# ML estimates (not calculations)

| Compound | Theory | Remark | Conduction band offset (Ge0.6Ga0.4O1.8 relative to Si) [eV] |
|---|---|---|---|
| Si–a-Ge0.6Ga0.4O1.8 interface | ML-r2SCAN with hybrid band edges | a learned potential made the glass; this method failed a lab check | 0.0 |